Predictions of a model fitted to DFT for possibly hypothetical materials

Within an ML model of the study of a defect (r2SCAN, against HSE06's band edges), the point defect Seᵢ in SrIn₂AsP (P6₃mc) (remark: further charges may be stable) is found to have an energy of formation of the defect with the Fermi energy at the gap centre, in the growth limit that favours it of 2.54 eV.
Within ML-r2SCAN+rVV10 with HSE06 band edges, the point defect Sn_Al in AgSn₂AlSe₄ (I4̄2m) (in the growth that favours it most) (remark: further charges may be stable) is found to have a defect formation energy E^f for a mid-gap Fermi level of 0.60 eV.
Within an ML model of the study of a defect (r2SCAN, against HSE06's band edges), the point defect Al_Hf in HfTa₂ON₄ (Cmcm) (remark: further charges may be stable) is found to have an energy of formation of the defect with the Fermi energy at the gap centre, in the growth limit that favours it of 2.25 eV.
The point defect Li_Sr in ordered Ba₀.₂₅Sr₀.₇₅F₂ (Pm3̄m) (in the growth that favours it most) was studied in ML-r2SCAN with HSE06 band edges (remark: further charges may be stable), where its defect formation energy E^f for a mid-gap Fermi level equals -0.27 eV.
Within ML-r2SCAN with HSE06 band edges, the point defect Cl_O in bismuth tantalate (BiTaO₄) (P2/c) (in the growth that favours it most) (remark: further charges may be stable) is found to have a defect formation energy E^f for a mid-gap Fermi level of 1.66 eV.
A vanadium substitutional on Tl in TlDyTe₄ (P4/nbm) (in the growth that favours it most) was studied in ML-r2SCAN with HSE06 band edges (remark: further charges may be stable), where its defect formation energy E^f for a mid-gap Fermi level equals 1.30 eV.
Within an ML model of the study of a defect (r2SCAN, against HSE06's band edges, with one trapped carrier's self-interaction removed), the point defect Hᵢ in orthorhombic perovskite barium titanate (remark: further charges may be stable) is found to have an energy of formation of the defect with the Fermi energy at the gap centre, in the growth limit that favours it of 0.49 eV.
P on Se's site in BaSe2 (C2/c) (in the growth that favours it most) was studied in ML-r2SCAN+rVV10 with HSE06 band edges (remark: further charges may be stable), where its defect formation energy E^f for a mid-gap Fermi level equals 2.30 eV.